Machine-learning estimates, not calculations

| formula | theory | remark | work of separation [J m-2] |
|---|---|---|---|
| R-3c Ga$_2$O$_3$(01-12) on top of R-3 MnTiO$_3$(01-12) | ML-predicted r²SCAN+rVV10 | - | 3.01 |
| Pnma Sr3GeO(100) on Ama2 Sr2GeSe4(100) | ML-predicted r²SCAN+rVV10 | - | 1.35 |
| Fd-3m HfMo2(111) on Ccce AuSn4(010) | ML-predicted r²SCAN+rVV10 | - | 3.53 |
| P6$_3$/mmc Zr(10-10) on top of Pmc2$_1$ AlGaN$_2$(100) [wurtzite (11-20)] | ML-predicted r²SCAN+rVV10 | this method failed a lab check: work of separation | 3.1 |
| Ni(111) on TiAl-ended Ti3AlN(111) (antiperovskite structure) | ML-predicted r²SCAN+rVV10 | this method has passed no lab check, and failed one on pairs that react | 4.94 |
| I4/mcm Co$_2$B(101) on top of Fddd TiSi$_2$(111) | ML-predicted r²SCAN+rVV10 | - | 4.17 |
| I4/mcm Hf$_2$Ge(211) on top of P6/mmm LaZn$_5$(10-10) | ML-predicted r²SCAN+rVV10 | - | 2.78 |
| P6$_3$/m Nb$_3$Se$_4$(11-20) on top of Pnma GeS(100) | ML-predicted r²SCAN+rVV10 | this method failed a lab check: work of separation | 0.37 |